ML-r²SCAN+rVV10 with HSE06 band edges predicts that Pt3Sn(111) on CaO(110) (rock salt structure) has an n-type SBH of 2.5 eV.
ML-r²SCAN gives Ca3Mg10O13 (space group #65) a shear modulus of 106 GPa.
ML-r²SCAN+rVV10 predicts that Ca2Ga2O5 (010) [Ima2] with a Pt (110) [Fm-3m] overlayer (remark: this method failed a lab check) has an ideal work of separation of 1.8 J/m2.
ML-r²SCAN gives PtGe/ZnS (001) an interfacial energy of 1.2 J/m2.